A fitted model's guesses (not simulated directly).

When glassy Ge47Sb8Te45 is calculated with ML-r2SCAN+rVV10 (remark: a learned potential made the glass), the formation energy per atom (E_form) is 0.09 eV atom⁻¹.
When glassy Si0.83Hf0.09B0.08OxNy (N/(N+O) = 0.33) is calculated with ML-r2SCAN+rVV10 (remark: a learned potential made the glass), the formation energy per atom (E_form) is -2.28 eV atom⁻¹.
When glassy Al0.42Si0.34Zr0.13Sr0.11OxNy (N/(N+O) = 0.44) is calculated with ML-r2SCAN+rVV10 (remark: a learned potential made the glass), the formation energy per atom (E_form) is -2.33 eV atom⁻¹.
We ran ML-r2SCAN+rVV10 on glassy Si0.65Al0.17W0.1B0.08OxNy (N/(N+O) = 0.31) (remark: a learned potential made the glass) and found that its formation energy per atom (E_form) is -2.25 eV atom⁻¹.
We ran ML-r²SCAN on melt-quenched amorphous B11P24Y65 (remark: a learned potential made the glass) and found that its formation energy per atom (E_form) is -0.71 eV atom⁻¹.
When amorphous Ge13Si9Se54S24 is calculated with ML-r2SCAN+rVV10 (remark: a learned potential made the glass), the formation energy per atom (E_form) is -0.20 eV atom⁻¹.
We ran ML-r2SCAN+rVV10 on glassy Si0.54Ta0.41Ba0.05O2.155 (remark: a learned potential made the glass) and found that its formation energy per atom (E_form) is -3.01 eV atom⁻¹.
When amorphous Na85Sc15 oxynitride with 24% N is calculated with ML-r2SCAN+rVV10 (remark: a learned potential made the glass), the formation energy per atom (E_form) is -1.62 eV atom⁻¹.
We ran ML-r2SCAN+rVV10 on amorphous Ba25Mg3Si72 (remark: a learned potential made the glass) and found that its formation energy per atom (E_form) is -0.27 eV atom⁻¹.
When amorphous (HfO₂)₀.₃₅(TeO₂)₀.₃₁(SiO₂)₀.₂₃(TiO₂)₀.₁₁ is calculated with ML-r2SCAN+rVV10 (remark: a learned potential made the glass), the formation energy per atom (E_form) is -2.69 eV atom⁻¹.
When glassy Si–H (58 at.% Si and 42 at.% H, ρ = 2.115 g/cm³) is calculated with ML-r2SCAN+rVV10 (remark: a learned potential made the glass), the formation energy per atom (E_form) is 0.22 eV atom⁻¹.
We ran ML-r2SCAN+rVV10 on amorphous Si76C18H6 at 2.175 g/cm³ (remark: a learned potential made the glass) and found that its formation energy per atom (E_form) is 0.30 eV atom⁻¹.